Estimates, from a fitted model

# ML-estimated elastic stiffness c_12 [gigapascals]; ML-estimated highest phonon frequency [wavenumbers]
B2Ir5F21 | 26.7 927
Li0.05K0.95F | 14.8 242
Br13Eu | 7.6 309
Gd0.82Pr0.18I3 | 10.8 166
Dy2SrS4 | 36.7 316
Os0.4Fe0.6 | 174 271
Cu0.9Rh0.1 | 128 256
NaCaTa3F18 | 16.6 749